Surrogate-model predictions

| crystal | system | method | binding energy for all-neutral constituents [eV] |
|---|---|---|---|
| monoclinic HfO2 | P substituting for O paired with a F atom at an interstitial site | ML-HSE06 | 3.09 |